Calculated results with some random noise added

Q: What does approximate r2SCAN give for interstitial iron diffusion in zinc-blende ZnTe (space group F-43m) (q = +1, unpaired electrons: 3) (remark: The search reached its limit of time before it had tried every likely hop, so a lower path is likelier than usual)?
A: The migration barrier (in all three dimensions) is 0.85 eV.

Q: What does approximate r2SCAN give for Co migration by the interstitial mechanism in BN (space group P63/mmc) (hexagonal, charge 0, unpaired electrons: 1)?
A: The migration barrier (within the (0 0 1) plane) is 0.1 eV.